# Values estimated by a neural network for known or invented materials (not calculations)

[ML-r2SCAN with spin–orbit coupling] Be₂Zn₃S₃O₂ (No. 229): electronic band gap at the r2SCAN+SOC level = 2.59 eV
[ML-r²SCAN] ThPt₂ (No. 63): unscreened plasma energy (minimum over polarisation directions) = 3.31 eV
[ML-r²SCAN] Ga₁₀Ti₂O₁₉ (No. 36): hole effective mass along the c axis = 13.1 m0
[ML-r²SCAN] V₃O (No. 223): interband contribution to ε_2 at 0.5 eV = 78
[ML-r²SCAN] Hf₂TlAs₃ (No. 115): single-crystal elastic constant C13 = 47 GPa
[ML-r²SCAN] C₉H₁₆N₂O₆ (No. 9): optical index n = 1.579
[ML-r²SCAN] AcPaNiAgAsO8 (I-4): maximum longitudinal piezoelectric strain constant = 7.4 pC/N
[ML-r²SCAN] Nb₂Se (No. 130): visible light transmittance of a 10 nm film = 24.4 %
[ML-r2SCAN+rVV10] lanthanum zirconium niobium oxide glass (La₀.₃₄Zr₀.₃₃Nb₀.₃₃O₁.₉₉₅) (remark: a learned potential made the glass): ⟨CN_cation⟩ = 6.54
[ML-r2SCAN+rVV10] Sr(AsF₆)F (No. 119): pressure derivative of the band gap = -23 meV/GPa
[ML-r2SCAN with spin–orbit coupling] CsCuHfSe₃ (No. 63): electronic band gap at the r2SCAN+SOC level = 0.62 eV
[ML-r²SCAN] Ta₁₄TiTc (No. 65): interband contribution to ε_2 at 2 eV = 12.7